These calculated values have been blurred a little, so none is exact.

Modelling a defect pair of a Mg substitutional on In and a C substitutional on O (Mg_In–C_O) in c-In2O3 (remark: C_O–Mg_In(+3) has rearranged away from the named sites; at or just beyond a band edge in HSE06) with approximate HSE, one finds that the (3+/0) thermodynamic transition level below the conduction band edge is 0.1 eV.
We consider Mg on Al's site next to Mg on Al's site in wurtzite AlN (P63mc), for which the approximate HSE (-/2-) thermodynamic transition level below the conduction band edge is about 4.27 eV.
Our approximate HSE estimate of the (2+/+) thermodynamic transition level below the conduction band edge for a defect pair of an interstitial Li atom and a Mg substitutional on Si (Li_i–Mg_Si) in low quartz (SiO2) (remark: the host may rearrange around Mg_Si–Li_i(+2)) is about 7.4 eV.
The approximate HSE data give the (0/-) thermodynamic transition level below the conduction band edge for interstitial C next to interstitial C in diamond cubic Si (Fd-3m) as about -0.13 eV.
For a defect pair of a vacancy on the O sublattice and a Ta substitutional on Zr (V_O–Ta_Zr) in monoclinic ZrO2 (P2_1/c, monoclinic), approximate HSE gives the (-/3-) thermodynamic transition level below the conduction band edge as about -0.3 eV.
Applied to a defect pair of a Zn substitutional on Al and a C substitutional on O (Zn_Al–C_O) in α-Al2O3 (R-3c, rhombohedral) (remark: C_O–Zn_Al(-2) is lower with its parts further apart; C_O–Zn_Al(-3) has rearranged away from the named sites), approximate HSE gives the (2-/3-) thermodynamic transition level below the conduction band edge as 2.71 eV.
